Machine-learning estimates.

Calculations on Fddd RuAl2(111) on P21/c Ca3WO6(001) with ML-r2SCAN+rVV10 with HSE06 band edges yield a valence-band offset (RuAl₂ minus Ca₃WO₆) of 4.47 eV.
With ML-r2SCAN, we obtain for SrIn₅Al in No. 123 a predicted VBM–CBM gap of 0.00 eV.
Calculations on the (211) face of RbI in No. 221 with ML-r2SCAN yield a specific surface energy of 0.17 J/m^2.
Calculations on the TaNi₂(110)/SnS₂(0001) contact with ML-r2SCAN+rVV10 with HSE06 band edges (remark: this method failed a lab check) yield a Schottky barrier to the conduction band of 0.68 eV.